Machine-learning estimates, not calculations

With surrogate HSE06, we obtain for As on Si's site next to Nb on C's site in 3C-SiC [F-43m] an association energy (positive means attraction) for p-type limit, EF = Ev of -0.39 eV. With ML-estimated HSE06, we obtain for an oxygen interstitial defect neighboring an oxygen substitutional in Si (silicon) an association energy (positive means attraction) for (O_Si-O_i)⁺² formed from O_Si⁺² + O_i⁰ of 1.03 eV.